Calculated results with some random noise added

1. w-AlN, V_N vacancy: approximate HSE06 energy of the +2/+1 transition above the valence band top 0.9 eV
2. wurtzite GaN, substitutional Fe on the Ga site and Li on the Ga sublattice side by side: approximate HSE06 neutral complex dissociation energy 0.66 eV
3. beta-Ga2O3 (C2/m), Ge on Ga's site next to a vacancy of Ga: approximate HSE06 thermodynamic charge transition level (0/-2) from the valence band 2.13 eV
4. Hf0.5Zr0.5O2 in hafnia's polar orthorhombic form, with Hf and Zr in alternate (001) planes, N atom occupying an O site paired with Sr in place of one Hf atom: approximate HSE06 (remark: the host may rearrange around N_O–Sr_Hf(+6); N_O–Sr_Hf(+6) may not be converged; the host may rearrange around N_O–Sr_Hf(+3)) transition level for +6/+3 relative to the VBM 0.08 eV